Values estimated by a neural network for known or invented materials (not first-principles results)

ML-r²SCAN run on Al14Cu3Ag3 in C2/m, No. 12 finished: mean imaginary dielectric constant ε₂ due to interband transitions at wavelengths of 800 to 2500 nm = 77.1
ML-r²SCAN run on Ti4Ni3Pd in R-3m, No. 166 finished: mean imaginary dielectric constant ε₂ due to interband transitions at wavelengths of 800 to 2500 nm = 39.8
ML-r²SCAN run on LiRu2Pt in P21/m finished: mean imaginary dielectric constant ε₂ due to interband transitions at wavelengths of 800 to 2500 nm = 62.4
ML-r²SCAN run on Ba2Pt3Al5 in Ibam, No. 72 finished: mean imaginary dielectric constant ε₂ due to interband transitions at wavelengths of 800 to 2500 nm = 39.8
ML-r²SCAN run on Al12V in R-3m, No. 166 finished: mean imaginary dielectric constant ε₂ due to interband transitions at wavelengths of 800 to 2500 nm = 87.0
ML-r²SCAN run on Ca2MgRu2 in Immm finished: mean imaginary dielectric constant ε₂ due to interband transitions at wavelengths of 800 to 2500 nm = 14.9
ML-r²SCAN run on Pd2NiZn in Fm-3m, No. 225 finished: mean imaginary dielectric constant ε₂ due to interband transitions at wavelengths of 800 to 2500 nm = 38.7
ML-r²SCAN run on Y3ErFe36Si16 in I4/mcm, No. 140 finished: mean imaginary dielectric constant ε₂ due to interband transitions at wavelengths of 800 to 2500 nm = 42.4
ML-r²SCAN run on Ti8SnGeC6 in P4/mmm, No. 123 finished: mean imaginary dielectric constant ε₂ due to interband transitions at wavelengths of 800 to 2500 nm = 32.1
ML-r²SCAN run on Pt3GaGe5 in Pmn21, No. 31 finished: mean imaginary dielectric constant ε₂ due to interband transitions at wavelengths of 800 to 2500 nm = 33.4
ML-r²SCAN run on LaTh2Mn3C6 in Amm2, No. 38 finished: mean imaginary dielectric constant ε₂ due to interband transitions at wavelengths of 800 to 2500 nm = 17.7
ML-r²SCAN run on Ni6SnB2 in C2/m finished: mean imaginary dielectric constant ε₂ due to interband transitions at wavelengths of 800 to 2500 nm = 40.6
ML-r²SCAN run on Ba8Ca3Mn2CuSn6 in Immm, No. 71 finished: mean imaginary dielectric constant ε₂ due to interband transitions at wavelengths of 800 to 2500 nm = 11.1
ML-r²SCAN run on Ba16Co32Ge8Bi3P21 in P-42m, No. 111 finished: mean imaginary dielectric constant ε₂ due to interband transitions at wavelengths of 800 to 2500 nm = 23.6
ML-r²SCAN run on Si2ZrIn in Fm-3m, No. 225 finished: mean imaginary dielectric constant ε₂ due to interband transitions at wavelengths of 800 to 2500 nm = 34.9
ML-r²SCAN run on V6In4Ni2Sn2Pd9 in Amm2, No. 38 finished: mean imaginary dielectric constant ε₂ due to interband transitions at wavelengths of 800 to 2500 nm = 40.7
ML-r²SCAN run on CaPd4Cd in F-43m, No. 216 finished: mean imaginary dielectric constant ε₂ due to interband transitions at wavelengths of 800 to 2500 nm = 39.3
ML-r²SCAN run on GaAu2Zn in C2/m, No. 12 finished: mean imaginary dielectric constant ε₂ due to interband transitions at wavelengths of 800 to 2500 nm = 42.0
ML-r²SCAN run on TiW4SiB2 in I4/mcm, No. 140 finished: mean imaginary dielectric constant ε₂ due to interband transitions at wavelengths of 800 to 2500 nm = 45.2
ML-r²SCAN run on Ga5Ge2Bi in Pm finished: mean imaginary dielectric constant ε₂ due to interband transitions at wavelengths of 800 to 2500 nm = 48.0
ML-r2SCAN+rVV10 run on Sn5AsTe4 in Imm2, No. 44 finished: mean imaginary dielectric constant ε₂ due to interband transitions at wavelengths of 800 to 2500 nm = 30.8
ML-r²SCAN run on Sr2AuSn3 in Fmmm, No. 69 finished: mean imaginary dielectric constant ε₂ due to interband transitions at wavelengths of 800 to 2500 nm = 17.7
ML-r²SCAN run on CaYMgAg in F-43m finished: mean imaginary dielectric constant ε₂ due to interband transitions at wavelengths of 800 to 2500 nm = 25.4
ML-r²SCAN run on Y12Ta3VO2 in P-421m finished: mean imaginary dielectric constant ε₂ due to interband transitions at wavelengths of 800 to 2500 nm = 34.9
ML-r²SCAN run on ORuAg in C2/m finished: mean imaginary dielectric constant ε₂ due to interband transitions at wavelengths of 800 to 2500 nm = 23.0
ML-r²SCAN run on DyAu4Cd in F-43m, No. 216 finished: mean imaginary dielectric constant ε₂ due to interband transitions at wavelengths of 800 to 2500 nm = 35.6
ML-r²SCAN run on WPd12Zn3 in P4/mmm, No. 123 finished: mean imaginary dielectric constant ε₂ due to interband transitions at wavelengths of 800 to 2500 nm = 55.9
ML-r2SCAN+rVV10 run on Sr4CZn2 in I4/mmm finished: mean imaginary dielectric constant ε₂ due to interband transitions at wavelengths of 800 to 2500 nm = 18.9
ML-r²SCAN run on Nb3Al9V4Fe8 in P41, No. 76 finished: mean imaginary dielectric constant ε₂ due to interband transitions at wavelengths of 800 to 2500 nm = 45.3
ML-r²SCAN run on Cu5AuS8 in F-43m finished: mean imaginary dielectric constant ε₂ due to interband transitions at wavelengths of 800 to 2500 nm = 25.8
ML-r²SCAN run on Sn3Au4Al4 in Immm, No. 71 finished: mean imaginary dielectric constant ε₂ due to interband transitions at wavelengths of 800 to 2500 nm = 63.2
ML-r²SCAN run on Ti10Ge6C in P-31m, No. 162 finished: mean imaginary dielectric constant ε₂ due to interband transitions at wavelengths of 800 to 2500 nm = 27.9